Approximate values from a learned model (not first-principles results):

We ran ML-r2SCAN meta-GGA on Bi8Pd7NbY8 (F-43m, no. 216) and found that its imaginary part of the dielectric function at 633 nm is 16.

We ran ML-r2SCAN meta-GGA on ScBa2 (P4/mmm, no. 123) and found that its imaginary part of the dielectric function at 633 nm is 11.

We ran ML-r2SCAN meta-GGA on Ag2PdSr6 (P21/c, no. 14) and found that its imaginary part of the dielectric function at 633 nm is 7.

When Ca2IrAu3Ga4 (P-4m2) is calculated with ML-r2SCAN meta-GGA, the imaginary part of the dielectric function at 633 nm is 17.

When Tb2CIn (P63/mmc, no. 194) is calculated with ML-r2SCAN meta-GGA, the imaginary part of the dielectric function at 633 nm is 12.

When Pd13CuGa2In2Al3 (P4/mmm, no. 123) is calculated with ML-r2SCAN meta-GGA, the imaginary part of the dielectric function at 633 nm is 16.

When AlIrDy (Pnma, no. 62) is calculated with ML-r2SCAN meta-GGA, the imaginary part of the dielectric function at 633 nm is 18.

When Ir6Hf5Gd (Immm, no. 71) is calculated with ML-r2SCAN meta-GGA, the imaginary part of the dielectric function at 633 nm is 19.